Values estimated by a neural network for materials that may not exist (not simulated directly)

* Pb2Na7RbO7 (P2_1/c, #14): ML-HSE06 predicted electronic band gap 2.19 eV
* LiMg3InTe5 (P1): ML-HSE06 predicted electronic band gap 2.72 eV